Surrogate-model predictions

compound & functional & remark & work of separation [J/m²] \\
\hline
orthorhombic Y3Ge4(001) grown on orthorhombic Rb2PtS2(011) & estimated r2SCAN+rVV10 & this method failed a lab check: work of separation & 0.6 \\
tetragonal HfO2(001) grown on cubic Li3Sb(110) & estimated r2SCAN+rVV10 & - & 0.9 \\
C2/m TaSb2(001) on P-6m2 MoP(0001) & estimated r2SCAN+rVV10 & - & 4.2 \\
InSe(0001) (P6_3/mmc) grown on proustite Ag3AsS3(11-20) & estimated r2SCAN+rVV10 & - & 0.3 \\
cubic TaN(100) grown on orthorhombic Sr2Si(100) & estimated r2SCAN+rVV10 & this method failed a lab check: work of separation & 0.8 \\
hexagonal MgB2(0001) grown on cubic YIr2(111) & estimated r2SCAN+rVV10 & - & 5.2 \\
film of Ag(111) on B-terminated YB2(0001) (aluminium diboride type) & estimated r2SCAN+rVV10 & this method has passed no lab check, and failed one on pairs that react & 3 \\
hexagonal WB2(0001) grown on rhombohedral CaSnF6(01-12) & estimated r2SCAN+rVV10 & this method failed a lab check: work of separation & 2.1 \\
tetragonal ZrS(001) grown on rhombohedral Ga2O3(0001) & estimated r2SCAN+rVV10 & this method failed a lab check: work of separation & 0.6 \\
hexagonal CrSi2(10-10) grown on orthorhombic SiS2(010) & estimated r2SCAN+rVV10 & - & 1 \\
tetragonal NbP(101) grown on monoclinic As2Te3(201) & estimated r2SCAN+rVV10 & this method failed a lab check: work of separation & 1.3 \\
cubic LaZn(110) grown on tetragonal InGaAs2(100) [zincblende (110)] & estimated r2SCAN+rVV10 & this method failed a lab check: work of separation & 1.8 \\
La(001) on VSi2(0001) (C40 structure) & estimated r2SCAN+rVV10 & this method has passed no lab check, and failed one on pairs that react & 2.6 \\
tetragonal WSi2(110) grown on cubic V3Sb(111) & estimated r2SCAN+rVV10 & - & 4.2 \\
bcc Li(110) grown on tetragonal W5Si3(101) & estimated r2SCAN+rVV10 & - & 2.2 \\
film of Ta(110) on VSi2(0001) (C40 type) & estimated r2SCAN+rVV10 & this method has passed no lab check, and failed one on pairs that react & 5 \\
tetragonal Na2HgO2(110) grown on cubic K2PdCl6(100) & estimated r2SCAN+rVV10 & - & 0.2 \\
film of RuAl(110) on IrO2(100) (rutile type) & estimated r2SCAN+rVV10 & this method has passed no lab check, and failed one on pairs that react & 3.6 \\
delafossite PtCoO2(0001) grown on hexagonal ZnO(10-10) & estimated r2SCAN+rVV10 & this method failed a lab check: work of separation & 2.8 \\
CsCl-type SmRh(111) grown on rhombohedral PdCoO2(01-12) & estimated r2SCAN+rVV10 & - & 3.1 \\
hexagonal V2AlC(0001) grown on Mn5Si3-type Y5Si3(0001) & estimated r2SCAN+rVV10 & - & 3.5 \\
tetragonal W2B(001) grown on cubic Laves phase NdPt2(110) & estimated r2SCAN+rVV10 & - & 4.3 \\
hexagonal Sr(10-10) grown on monoclinic Ir4Si5(001) & estimated r2SCAN+rVV10 & - & 2.2 \\
hexagonal Ti(0001) grown on cubic LaRu2(111) & estimated r2SCAN+rVV10 & - & 3.3 \\
film of Cu(111) on Li2O(111) (antifluorite type) & estimated r2SCAN+rVV10 & this method failed a lab check: a work of adhesion's change between two substrates & 0.6 \\
cubic TiIr3(100) grown on cubic Fe(100) & estimated r2SCAN+rVV10 & - & 4.8 \\
film of Pb(111) on PbWO4(101) (scheelite type) & estimated r2SCAN+rVV10 & this method failed a lab check: a work of adhesion's change between two substrates & 0.4 \\
tetragonal MoSi2(001) grown on hexagonal Ti3Se4(10-10) & estimated r2SCAN+rVV10 & - & 1.7 \\
tetragonal TeO2(110) grown on monoclinic GdNbO4(22-1) & estimated r2SCAN+rVV10 & - & 1.2 \\
Ca(001) on Pd2Si(10−11) (Fe2P structure) & estimated r2SCAN+rVV10 & this method has passed no lab check, and failed one on pairs that react & 2.6 \\
cubic LaMg(111) grown on hexagonal Ta2AlC(0001) & estimated r2SCAN+rVV10 & - & 2.9 \\
film of Au(111) on ZnTiO3(10−14) (ilmenite type) & estimated r2SCAN+rVV10 & this method failed a lab check: a work of adhesion's change between two substrates & 0.7 \\